# Approximate values from a learned model for known or invented materials

formula, symmetry, case, functional, result
ordered Sn₀.₂₅Ge₀.₂₅Si₀.₅, I4̄2d, at a temperature of 300 K, ML-r²SCAN, lattice contribution to thermal conductivity in the isotopically pure limit 70 W/m·K
Co₂AgAsS₄, I4̄2m, -, ML-r²SCAN, "isotopically pure average lattice thermal conductivity at 300 K (r2SCAN, BTE) 2.70 W/m·K"
ScSb₃O₉, Cmcm, at a temperature of 300 K, ML-r²SCAN, lattice contribution to thermal conductivity in the isotopically pure limit 19.7 W/m·K
AuCeRbSe₃, P4/nmm, at a temperature of 300 K, ML-r2SCAN+rVV10, lattice contribution to thermal conductivity in the isotopically pure limit 1.05 W/m·K
TaEuK₅P₄, Cc, temperature: 300, ML-r2SCAN+rVV10, "isotopically pure average lattice thermal conductivity at 300 K (r2SCAN, BTE) 0.80 W/m·K"
PdSrS₂, Pmmn, -, ML-r2SCAN+rVV10, "isotopically pure average lattice thermal conductivity at 300 K (r2SCAN, BTE) 3.4 W/m·K"
Pd₃CoO₈, R3̄m, at a temperature of 300 K, ML-r2SCAN+rVV10, lattice contribution to thermal conductivity in the isotopically pure limit 92 W/m·K
Mg3(PO4)2, P21/c, temperature: 300, ML-r²SCAN, "isotopically pure average lattice thermal conductivity at 300 K (r2SCAN, BTE) 8.2 W/m·K"
CdInAsS, R3m, -, ML-r2SCAN+rVV10, "isotopically pure average lattice thermal conductivity at 300 K (r2SCAN, BTE) 12.8 W/m·K"
MgFeVSb₄O₁₄, P1, at a temperature of 300 K, ML-r2SCAN+U, lattice contribution to thermal conductivity in the isotopically pure limit 12.6 W/m·K
Cr₃LaO₆, C2/m, at a temperature of 300 K, ML-r2SCAN+U, lattice contribution to thermal conductivity in the isotopically pure limit 18.3 W/m·K
RbBGe₂O₆, C2/c, at a temperature of 300 K, ML-r²SCAN, lattice contribution to thermal conductivity in the isotopically pure limit 3.02 W/m·K
SrBaAsCl, I4₁22, -, ML-r2SCAN+rVV10, "isotopically pure average lattice thermal conductivity at 300 K (r2SCAN, BTE) 1.54 W/m·K"
Ta₃YS₆, P6₃22, temperature: 300, ML-r²SCAN, "isotopically pure average lattice thermal conductivity at 300 K (r2SCAN, BTE) 15.2 W/m·K"
PdLaI, P3̄m1, temperature: 300, ML-r2SCAN+rVV10, "isotopically pure average lattice thermal conductivity at 300 K (r2SCAN, BTE) 1.31 W/m·K"
AlFeCoO₄, P4₁22, at a temperature of 300 K, ML-r2SCAN+U, lattice contribution to thermal conductivity in the isotopically pure limit 19.3 W/m·K
MoAc₂O₆, I4₁/acd, -, ML-r²SCAN, "isotopically pure average lattice thermal conductivity at 300 K (r2SCAN, BTE) 2.75 W/m·K"
Cs3PSeS5, P21/c, at 300 K, ML-r2SCAN+rVV10, lattice contribution to thermal conductivity in the isotopically pure limit 0.36 W/m·K
NbS₃ (niobium trisulphide), P2₁/m, at a temperature of 300 K, ML-r2SCAN+rVV10, lattice contribution to thermal conductivity in the isotopically pure limit 8.0 W/m·K
Rb₂Cu₄Si₃HgS₁₀, P1̄, at a temperature of 300 K, ML-r2SCAN+rVV10, lattice contribution to thermal conductivity in the isotopically pure limit 0.52 W/m·K
W₂BiAgBa₂O₁₀, P1, at a temperature of 300 K, ML-r²SCAN, lattice contribution to thermal conductivity in the isotopically pure limit 0.98 W/m·K
BaNiOSe, Cmcm, at 300 K, ML-r²SCAN, lattice contribution to thermal conductivity in the isotopically pure limit 3.03 W/m·K
Mg₃SrGeN₄, Cm, -, ML-r²SCAN, "isotopically pure average lattice thermal conductivity at 300 K (r2SCAN, BTE) 7.9 W/m·K"
Ba3CaRu2O9, R-3m, at 300 K, ML-r²SCAN, lattice contribution to thermal conductivity in the isotopically pure limit 2.32 W/m·K
Ba₄Sb₂HBr, R3̄m, at a temperature of 300 K, ML-r²SCAN, lattice contribution to thermal conductivity in the isotopically pure limit 1.12 W/m·K
Sn₂TeAs₂S₄, P2₁/c, temperature: 300, ML-r2SCAN+rVV10, "isotopically pure average lattice thermal conductivity at 300 K (r2SCAN, BTE) 0.72 W/m·K"
Fe₈Na₂OF₁₉, R3m, at a temperature of 300 K, ML-r2SCAN+U, lattice contribution to thermal conductivity in the isotopically pure limit 2.23 W/m·K
Ba₃TeO₆ (barium orthotellurate), P1̄, at a temperature of 300 K, ML-r²SCAN, lattice contribution to thermal conductivity in the isotopically pure limit 0.88 W/m·K
InFeN₂, Pnnm, temperature: 300, ML-r2SCAN+rVV10, "isotopically pure average lattice thermal conductivity at 300 K (r2SCAN, BTE) 39 W/m·K"
As₂PH₃₆N₉O₂₁, P1, at a temperature of 300 K, ML-r²SCAN, lattice contribution to thermal conductivity in the isotopically pure limit 1.55 W/m·K
Mg2HfO4, Fd-3m, -, ML-r²SCAN, "isotopically pure average lattice thermal conductivity at 300 K (r2SCAN, BTE) 19.8 W/m·K"
MnMgCo₂O₄, P2/m, at a temperature of 300 K, ML-r2SCAN+U, lattice contribution to thermal conductivity in the isotopically pure limit 16.5 W/m·K